Wherever a method is named below, the value is a machine-learned estimate of what it would give, not a calculation or measurement. Some random noise has been added.

For a system consisting of the nitrogen interstitial at the interface that germanium(001) forms with Lu5Si3 (remark: an idealized interface), the ML-DFT (r2SCAN) interfacial dopant segregation energy is -3.3 eV.
Question: For the tantalum interstitial placed at the YSn3-on-SiGe(001) interface (remark: an idealized interface), what is the interface segregation energy (referenced to the dopant inside the semiconductor, negative if the best interface site attracts it) in ML-DFT (r2SCAN)? Answer: about -1.8 eV.
When a single antimony atom replacing Si sitting between the RhBi (relaxed from COD 9008914) film and the silicon(001) surface (remark: an idealized interface) is treated with ML-DFT (r2SCAN), the interface segregation energy is -0.9 eV.
For a system consisting of one silver atom in an interstitial position at the plane of contact between cadmium and germanium(001) (remark: an idealized interface), the ML-DFT (r2SCAN) best-site segregation energy is about -2.5 eV.
The ML-DFT (r2SCAN) value of the segregation energy for bismuth on a host lattice site at the boundary between silicon(111) and a film of aluminum (fcc) (remark: an idealized interface) is -0.69 eV.
We consider an interface between yttrium monosilicide and germanium(110) containing a single copper interstitial (remark: an idealized interface), for which the ML-DFT (r2SCAN) segregation energy (best interface site versus semiconductor bulk, negative values favour pile-up) is about -1.8 eV.
The ML-DFT (r2SCAN) number for the segregation energy per atom (most stable interface position minus a position inside the semiconductor) of the H_i defect in the interfacial region of V3Ge/silicon(001) (remark: an idealized interface) is about -0.96 eV.
Using ML-DFT (r2SCAN), we find that the segregation energy (energy change on moving the dopant from inside the semiconductor to its most stable interface site) for an extra sodium atom between lattice sites at the interface that silicon(111) forms with zinc (remark: an idealized interface) is about -1.9 eV.
Entry for interstitial manganese at the boundary between SiGe(001) and a film of amorphous Ti0.6Zn0.4O1.6 (remark: an idealized interface; a learned potential made the glass): ML-DFT (r2SCAN) interface segregation energy = -0.72 eV.
According to ML-DFT (r2SCAN), the segregation energy (final minus initial energy as the dopant leaves the semiconductor interior for the best interface site) for an interstitial hafnium atom at the silicon(110) face beneath a layer of Ir2Si (remark: an idealized interface) equals -3.4 eV.
